Properties predicted by machine learning for known or invented materials:

Task: estimate the ML-r²SCAN+rVV10 result for hexagonal tungsten diselenide (0001) with a cubic strontium fluoride (111) overlayer (remark: this method failed a lab check).
Answer: ideal work of separation 0.3 J/m^2

Task: estimate the ML-r²SCAN+rVV10 result for tetragonal calcium hydride iodide (001) with a tetragonal manganese aluminum (001) overlayer (remark: this method failed a lab check).
Answer: ideal work of separation 0.4 J/m^2

Q: What does ML-r²SCAN+rVV10 give for P21/m HfSe3(001) on P4/nmm CaHCl(001) (remark: this method failed a lab check)?
A: The ideal work of separation is 0.2 J/m^2.

Task: estimate the ML-r²SCAN+rVV10 result for cubic barium oxide (100) with a hexagonal tungsten disulfide (0001) overlayer (remark: this method failed a lab check).
Answer: ideal work of separation 0.4 J/m^2